Estimates for ideal, clean interfaces

| formula | method | W_sep [J m-2] |
|---|---|---|
| C2/m NbTe2(20-1) on P6/mmm NbAu2(11-20) | ML-predicted r2SCAN+rVV10 | 1.5 |
| CoSn2(110) on a ScB12(111) substrate | ML-predicted r2SCAN+rVV10 | 2.9 |